Machine-learning estimates, not calculations

At the ML-estimated HSE06 level, the complex formed by yttrium replacing hafnium and iron replacing hafnium in monoclinic hafnia shows a pairing energy (Fe$_{Hf}^{•}$ + Y$_{Hf}$′ -> (Fe$_{Hf}$-Y$_{Hf}$)$^{×}$, positive if bound) of 0.46 eV.
According to ML-estimated HSE06, Al on Mo's site next to a vacancy of S in 2H-MoS2 in P63/mmc has a pairing energy (E$_{F}$ = E$_{v}$ + E$_{g}$/2, positive if bound) of 0.58 eV.